ScHfRh₄Fe₂ in Amm2, #38 by ML-DFT (r2SCAN) → density of states at the Fermi level 0.502 per eV per atom
Sr₂AgAu in Pmc2₁, #26 by ML-DFT (r2SCAN) → D(EF) with spin-orbit interaction 0.523 per eV per atom
Fe2TiGa3 in P63/mmc by ML-DFT (r2SCAN) → d(log moment)/d(log volume) 1.42
Ti₂ZrNi in P4/mmm, #123 by ML-DFT (r2SCAN) → perceptual lightness L* 80.2
KIn₄ in I4/mmm, #139 by ML-DFT (r2SCAN) → visible transmittance T_vis at a film thickness of 10 nm 17.6 %
RhCdF₅ in C2/c, #15, (110) surface plane, from the bulk band edges by ML-hybrid DFT (HSE06) → CBM depth below vacuum 5.53 eV
Rh₂(TeO₃)₃ in P6₃/m, #176 by ML-r2SCAN shifted to the HSE06 gap → threshold energy for direct absorption of 10 per micrometer 3.54 eV
Cs₂Li₃AgBi₂Br₁₂ in Fm3̄m, #225 by ML-r2SCAN+SOC → coefficient α of the SOC-induced valence-band spin splitting 0.0000 eV Å
Mg8CoAgSn in Immm by ML-DFT (r2SCAN) → universal anisotropy factor AU 1.00
Si₂₀H₁₄F₂ in P2₁/c, #14 by ML-r2SCAN+rVV10 shifted to the HSE06 gap → estimated absorption onset relative to the band gap 0.174 eV
Y₄SnPTe₂ in P2/m, #10 by ML-r2SCAN+rVV10 → spectral reflectance R(λ) at 650 nm 34.7 %
Zr2Cu7In3 in P2/m by ML-DFT (r2SCAN) → ε2 at 1.25 eV excluding the intraband (Drude) term 28.1